formula; symmetry; theory; result
Mg2InNiPdAu3; R-3m; ML-DFT (r2SCAN); resistivity × MFP along the best axis 10.6 ×10⁻¹⁶ Ω m²
Nb2VIr; P4_2/mmc, No. 131; ML-DFT (r2SCAN); resistivity–mean free path product (ρλ) 14.6 ×10⁻¹⁶ Ω m²